# Values estimated by a neural network (not first-principles results)

Compound & Symmetry & Functional & Remark & Result \\
\hline
monoclinic BaOs$_{2}$O$_{5}$ & P2, monoclinic & ML-r2SCANh & - & magnetisation μ$_{0M}$ 0.000 T \\
monoclinic Pr(SeO$_{4}$)(OH) & P2$_{1}$/c, monoclinic & ML-r2SCAN shifted to the HSE06 gap & - & zero-frequency electronic refractive index 1.79 \\
DyAg2In & #225 & ML-r²SCAN & 4f moments left out & magnetic moment 0.000 μB/atom \\
hexagonal Ho$_{5}$NiBi$_{3}$ & P6$_{3}$/mcm, hexagonal & ML-r2SCAN+rVV10 & - & zero-point energy 17.1 meV/atom \\